ML estimates for materials that may not exist (not first-principles results):

Task: estimate the ML-r2SCAN+rVV10 with HSE06 band edges result for a Be atom occupying a W lattice site (Be_W) in WS2 (tungsten disulfide) (P6_3/mmc) (remark: further charges may be stable).
Answer: transition level above valence band (+1/0) 0.0 eV

Q: What does an ML model of a dielectric-dependent hybrid+SOC give for the junction between KTaO3 and BaxPb1−xTiO3 (x = 0.5) on a (001) BiAl0.75Lu0.25O3 substrate (remark: this method failed a lab check)?
A: The hole barrier from the first layer into the second is -1.4 eV.

Q: What does ML-r2SCAN+U give for WURbO6 (Imma)?
A: The mean electron effective mass is 1.2 electron masses.

Q: What does ML-r2SCAN give for ScNiSi deposited on SiGe(100)?
A: The interface energy is 0.8 J/m².

Q: What does ML-r2SCAN+U give for SrLa2CoO6 (P-1)?
A: The predicted band gap is 1.6 eV.

Q: What does ML-r2SCAN give for NiTi2H2 (I4/mmm)?
A: The plasma frequency is 4.1 eV.

Q: What does ML-r2SCAN+rVV10 give for HfFeNd4 (F-43m) (remark: 4f levels left out)?
A: The predicted band gap is 0.0 eV.

Q: What does ML-r2SCAN+rVV10 with HSE06 band edges give for Rb2PtCl6(111) grown on GaS(0001)?
A: The valence offset (film less substrate) is -1.5 eV.

Task: estimate the ML-r2SCAN result for Cr2SmSi2 (I4/mmm).
Answer: bulk modulus 100 GPa

Task: estimate the ML-HSE06+SOC result for the junction between GaAs1−xPx (x = 0.5) and GaP on a (110) Ge substrate (remark: this method failed a lab check).
Answer: hole barrier from the first layer into the second 0.2 eV

Q: What does ML-r2SCAN give for the a-ZrO2–Be3Lu interface (remark: a learned potential made the glass)?
A: The unrelaxed work of separation is 3.9 J/m².

Q: What does ML-r2SCAN+rVV10 give for Im-3m V(110) on Pm-3m ZrRh3(110) (remark: this method failed a lab check)?
A: The work of separation is 5.8 J/m².

Q: What does ML-HSE06+SOC give for Hg0.25Zn0.25Mg0.5S/In0.6875Al0.3125As on GaAs(001) (remark: this method failed a lab check)?
A: The hole barrier from the first layer into the second is -1.7 eV.

Task: estimate the ML-r2SCAN+D3 result for amorphous gallium-silicon-arsenic-sulfur (16 at.% Ga, 20 at.% Si, 24 at.% As and 40 at.% S) (remark: a learned potential made the glass).
Answer: formation energy -0.4 eV/atom

Task: estimate the ML-r2SCAN result for Pd2Ni6In9Y3 (I-4m2).
Answer: bulk modulus 103 GPa

Q: What does ML-r2SCAN give for ScCZr (Cmcm)?
A: The bulk modulus is 116 GPa.